Machine-learning estimates for real and hypothetical materials (not simulated directly):

| crystal | space group | functional | predicted band gap [eV] |
|---|---|---|---|
| Sn$_2$Zn$_4$Ge$_5$ | P2/m | ML-DFT-r2SCAN | 0.00 |